Predictions of a model fitted to DFT for real and hypothetical materials.

Crystal	Space group	System	Method	Median lifetime of heat-carrying phonons [ps]
HgGa2TeS6	C2/c	at 300 K	ML-r²SCAN	10.7
LiAlC (lithium aluminum carbide)	#166	T = 300 K	ML-r²SCAN	5.2
MgTeO4	P2/c	at 300 K	ML-r²SCAN	13.8
AgHgVO4 (silver mercury vanadium oxide)	#62	T = 300 K	ML-r2SCAN+U	2.74
Pd2SeS	P42/mcm	at 300 K	ML-r2SCAN+rVV10	50
CaLa2Cu3S4O18	#8	T = 300 K	ML-r²SCAN	4.6
YMn6Te2O15	Pmmn	at 300 K	ML-r2SCAN+U	6.9
FeW2O5	Cmcm	at 300 K	ML-r2SCAN+U	16.8
SrMgIn2Se5 (strontium magnesium indium selenide)	#143	T = 300 K	ML-r2SCAN+rVV10	7.1
Ba2GeSe4	#11	T = 300 K	ML-r2SCAN+rVV10	6.0
MgMnIn4Te8	P-3m1	at 300 K	ML-r2SCAN+rVV10	23.8
SrMgSi4Ag2O11	#123	T = 300 K	ML-r²SCAN	1.04
BaLa6O4(PO4)4	#2	T = 300 K	ML-r²SCAN	6.5
K3SbSe3	#198	T = 300 K	ML-r2SCAN+rVV10	7.1
RaB2O4	R-3c	at 300 K	ML-r²SCAN	5.3
As2Rh5S6O6	I41/a	at 300 K	ML-r2SCAN+U	20.9